A fitted model's guesses.

monoclinic BaMg₂Ga₂N₄ (C2/m) was studied in ML-r²SCAN, where its G equals 72 GPa.

Within ML-r2SCAN+rVV10 with HSE06 band edges, the KTbS₂(101̄4)/ilmenite-type CaSnO₃(011̄2) interface, lattice match 2 (remark: 4f levels left out) is found to have a valence band offset E_v(KTbS₂) − E_v(CaSnO₃) of 1.8 eV.

Within ML-r2SCAN+U, cubic Li₂ZnMn₃O₈ (P2₁3) is found to have a m_e* of 2.0 m₀.

the monoclinic Al₂O₃(100)/CaTe(100) interface was studied in ML-r2SCAN+rVV10 with HSE06 band edges, where its valence band offset E_v(Al₂O₃) − E_v(CaTe) equals -3.6 eV.

Within ML-r2SCAN+rVV10, the (0001) surface of rhombohedral Tl₂ZnTe₂ (R3̄m) is found to have an E_vac − E_VBM of 3.7 eV.

Within ML-r²SCAN, monoclinic ZnAl₂Se₃I (Pm) is found to have a direction-averaged phonon thermal conductivity of the isotopically pure crystal at room temperature from the Boltzmann transport equation with r2SCAN of 2.9 W/mK.

amorphous Ge57B43 oxynitride with 23% N was studied in ML-r2SCAN with HSE06's shift (remark: a learned potential made the glass; this method failed a lab check), where its estimated E_g (Tauc) equals 4.3 eV.

a-Ti₀.₉Nb₀.₁O₁.₄₉N₀.₃₇ in contact with SiGe was studied in ML-r2SCAN with hybrid band edges (remark: a learned potential made the glass; this method failed a lab check), where its conduction band offset (barrier for electrons) equals 0.2 eV.